ML estimates for possibly hypothetical materials (not calculations)

Formula & Space group & Method & Result \\
\hline
Rb$_2$PdSe$_2$ & F$\bar{4}$3m & ML-r²SCAN + SOC & magnitude of the conduction-band spin splitting 0.0 meV \\
Zn$_5$RhCu$_2$ & Immm & ML-DFT-r2SCAN & spin polarization P at the Fermi energy -3 % \\
ScCo$_3$Si$_2$ & Imma & ML-DFT-r2SCAN & plasmonic FOM (−Re ε/Im ε) at 633 nm 0.05 \\
C$_{16}$H$_{12}$Sr$_3$As$_2$O$_{16}$ & P$\bar{1}$ & ML-r²SCAN + SOC & magnitude of the conduction-band spin splitting 0.0 meV \\
In2Pd4Ta3Sb & P-4m2 & ML-DFT-r2SCAN & Im ε$_{inter}$ at ħω = 1.25 eV 26.1 \\
Ag4MnS4 & I-42m & ML-r²SCAN+rVV10 & energy of zero-point lattice vibrations 27.9 meV atom⁻¹ \\
Y$_6$BiSb$_5$ & C2/m & ML-r²SCAN+rVV10 & average sound velocity 2.81 km s⁻¹ \\
BaMg3ZnSn2As10 & I-4 & ML-DFT-r2SCAN & max. e31,f (clamped film) 0.251 C/m² \\
AsH$_{14}$NO$_{20}$F$_2$ & Pm & ML-DFT-HSE06 & estimated energy gap including spin-orbit interaction 5.72 eV \\
CuAlSb$_2$Se$_6$ & R3 & ML-r²SCAN+rVV10 and r²SCAN & average LO phonon energy 20.9 meV \\
Si$_2$C$_3$H$_6$Cl$_4$ & P$\bar{1}$ & ML-r²SCAN + SOC & SOC-induced spin-splitting parameter α (conduction band) 0.0000 eV Å \\
Na3YBi2Se6 & C2/m & ML-r²SCAN+rVV10 & valence band DOS mass 1.91 m0 \\